orthorhombic Ni<sub>4</sub>SnP (Pnma) was studied in ML-DFT-r2SCAN, where its predicted E<sub>g</sub> equals 0.00 eV.